Estimates only: a machine-learned model predicted what each named method would give, and no value below is a calculation or measurement. Some random noise has been added.

The short answer is that the estimated HSE06 neutral binding energy (referenced to the two isolated neutral defects, positive if pairing is favoured) for a single Pd interstitial paired with a single Hf atom replacing Si at nearest-neighbour distance in silicon is about 0.70 eV.
Estimated r2SCAN work of separation (relaxed, with the impurity staying on whichever surface gives the lower energy) for Sn(100) on C40-type TaSi2(10-11) with Cr at 3/4 monolayer coverage where the two meet (remark: not checked against measurements): 1.9 J/m2.
Estimated r2SCAN puts the segregation energy (energy change on moving the dopant from inside the semiconductor to its most stable interface site) for a substitutional S atom at the SiGe(001) face beneath a layer of Au (remark: an idealized interface) at about -1.7 eV.
Q: What is the estimated HSE06 pair binding strength (energy by which the neutral pair lies below its separate neutral constituents) for MgO with Cu occupying one Mg site sitting right next to the Pt interstitial? A: 5.24 eV.
Evaluating the dopant segregation energy for an interface between Ta3Sn and Si(111) containing Sb at a site normally held by Si (remark: an idealized interface) with estimated r2SCAN gives -0.7 eV.
At the estimated r2SCAN level, the relaxed work of separation for the Tl(0001)/Ti-ended 211 MAX-type Ti2AlN(0001) stack with 1.1e15 N atoms per square centimetre between the layers (remark: not checked against measurements) is 0.9 J/m2.
Estimated segregation energy (final minus initial energy as the dopant leaves the semiconductor interior for the best interface site) for an interstitial Ta atom in the interfacial region of FeB4/SiGe(001) (remark: an idealized interface) (estimated r2SCAN): -3.57 eV.
The relaxed work of separation (cost per unit area of detaching the film, with the impurity on the more favourable face) obtained with estimated r2SCAN+rVV10 for an interface holding Cl at 0.40 monolayer coverage between Al3Sc(111) and ZrC(001) (rock salt structure) (remark: this method has passed no lab check, and failed one on pairs that react) is 0.54 J/m2.
The estimated HSE06 value of the pair binding energy for a defect pair in SiGe, ordered as zinc blende (the real alloy is random) with Cu substituting for Ge next to Li on the Ge sublattice (remark: all defects neutral) is about 0.97 eV.
Question: For the NbRh3/Si(001) interface with Zr at an interstitial site (remark: an idealized interface), what is the bulk-to-interface transfer energy (dopant energy at the best interface site minus that in the semiconductor) in estimated r2SCAN? Answer: -2.5 eV.
If estimated HSE06 is used for substitutional N on the C site and one Co atom in an interstitial position side by side in 3C-SiC, the resulting pair binding energy (neutral charge states, negative if unbound) is about 1.0 eV.
In the case of one Li atom in an interstitial position added to a vacancy decorated with four Te on adjacent substitutional sites in germanium, the trap binding energy (last interstitial only, all species neutral, positive if trapped) from estimated HSE06 is about 0.60 eV.
Note that the estimated HSE06 neutral binding energy (referenced to the two isolated neutral defects, positive if pairing is favoured) for interstitial H next to substitutional Cl in Ge (Fd-3m) is 2.0 eV.
Here the pair binding energy (neutral charge states, negative if unbound) for an extra Na atom between lattice sites next to B at a site normally held by Ti in SrTiO3 (I4/mcm) is given by estimated HSE06 as about 4.2 eV.
Going by estimated HSE06, the pair binding energy (energy of the isolated neutral defects minus that of the neutral pair) for Nb at an interstitial site and the Cr interstitial in adjacent positions in the TiO2 (P42/mnm) lattice should be 0.1 eV.
Checked the estimated HSE06 binding energy for a single vanadium interstitial in the first coordination shell of a single Be atom replacing Si in SiGe (remark: all defects neutral) and got 2.04 eV.
